ML estimates for known or invented materials:

Task: estimate the ML-r²SCAN+rVV10 with HSE06 band edges result for the point defect Sb_{Ge} in triclinic ordered GeSe0.875S0.125 [P-1] (optimal growth conditions for forming the defect) (remark: further charges may be stable).
Answer: formation energy with Fermi level in mid gap 0.70 eV